Compound  Functional  Remark  Result
rhombohedral NaHoS2 (0001)/tetragonal CuInSe2 (101) interface, fit 2  ML-r²SCAN+rVV10 with HSE06 band edges  4f levels left out  Ev(NaHoS2) - Ev(CuInSe2) 0.6 eV
monoclinic SrGeO3 (11-1)/tetragonal CuGaS2 (101) interface  ML-r²SCAN+rVV10 with HSE06 band edges  -  Ev(SrGeO3) - Ev(CuGaS2) -3.1 eV
P21/m Bi2In4S9(001) on Pbcn BiVO4(010)  ML-r²SCAN+rVV10 with HSE06 band edges  -  Ev(Bi2In4S9) - Ev(BiVO4) 1.7 eV
hexagonal ZnO (10-10)/cubic InP (100) interface  ML-r²SCAN+rVV10 with HSE06 band edges  -  Ev(ZnO) - Ev(InP) -1.5 eV
P63/mmc CuAlO2(10-10) on P42/mnm TiO2(101)  ML-r²SCAN+rVV10 with HSE06 band edges  -  Ev(CuAlO2) - Ev(TiO2) 1.5 eV
rhombohedral RbSmO2 (10-14)/tetragonal SnO2 (110) interface, fit 2  ML-r²SCAN+rVV10 with HSE06 band edges  4f levels left out  Ev(RbSmO2) - Ev(SnO2) 1.7 eV
Pnma MoO3(100) on Fm-3m GeTe(110)  ML-r²SCAN+rVV10 with HSE06 band edges  -  Ev(MoO3) - Ev(GeTe) -3.1 eV
cubic YN (100)/trigonal ZrS2 (0001) interface  ML-r²SCAN+rVV10 with HSE06 band edges  -  Ev(YN) - Ev(ZrS2) 1.0 eV